{"formula": "orthorhombic Cu₄NiMn₇O₁₆", "sg": "C222₁", "xc": "ML-HSE06", "predicted band gap [eV]": 0.9}
{"formula": "amorphous BaTe (atomic ratio Ba:Te = 59:41)", "xc": "ML-r2SCAN+rVV10", "remark": "a learned potential made the glass", "formation energy [eV/atom]": -1.4}
{"formula": "triclinic SmH₁₄CN₁₀O₆", "sg": "P-1", "xc": "ML-r2SCAN+rVV10", "remark": "without LO-TO splitting", "top optical phonon [cm-1]": 3775}
{"formula": "(010) orthorhombic CaTh₃N₄ surface", "sg": "Cmmm", "xc": "ML-r2SCAN+rVV10", "work function [eV]": 2.1}